gamma-lithium metaborate, C replacing O / ML-HSE06 (remark: further charges may be stable) / transition level above valence band (+1/0) 2.92 eV